Estimated by a model fitted to DFT

## Pm-3n Nb3Pt(111) on a Pnma ThS2(001) substrate
ML-predicted r2SCAN+rVV10 results
remark: this method failed a lab check: work of separation
work of separation: 2.3 J/m2

## P63/mmc C(0001) on a Cmcm YGe(001) substrate
ML-predicted r2SCAN+rVV10 results
work of separation: 0.6 J/m2

## Pm-3m TiTc(100) on a P212121 BeO2H2(001) substrate
ML-predicted r2SCAN+rVV10 results
remark: this method failed a lab check: work of separation
work of separation: 2.4 J/m2

## I41/amd Sn(110) on a P21/c Ag2SiS3(10-1) substrate
ML-predicted r2SCAN+rVV10 results
remark: this method failed a lab check: work of separation
work of separation: 0.5 J/m2

## Fm-3m Al(110) on R-3m KHoS2(10-14)
ML-predicted r2SCAN+rVV10 results
remark: this method failed a lab check: work of separation
work of separation: 0.9 J/m2

## Fm-3m NiSi2(111) on a Pn-3m Cu2O(111) substrate
ML-predicted r2SCAN+rVV10 results
remark: this method failed a lab check: work of separation
work of separation: 2.1 J/m2

## TiAl(101) in contact with Ni2Si(210)
ML-predicted r2SCAN+rVV10 results
remark: this method has passed no lab check, and failed one on pairs that react
work of separation: 3.7 J/m2

## Cmc21 Mg2PN3(100) on I-42d CdSnAs2(110)
ML-predicted r2SCAN+rVV10 results
work of separation: 0.6 J/m2

## Pnma SrY2O4(001) on a F-43m BeTe(110) substrate
ML-predicted r2SCAN+rVV10 results
work of separation: 1 J/m2

## Pm-3m SrMg(111) on F-43m InP(110)
ML-predicted r2SCAN+rVV10 results
remark: this method failed a lab check: work of separation
work of separation: 1.5 J/m2

## Fd-3m LaRu2(111) on a Pbcm TlF(001) substrate
ML-predicted r2SCAN+rVV10 results
remark: this method failed a lab check: work of separation
work of separation: 1.7 J/m2

## I4/mmm Mn2Au(103) on a Fm-3m Fe3Si(110) substrate
ML-predicted r2SCAN+rVV10 results
work of separation: 3.3 J/m2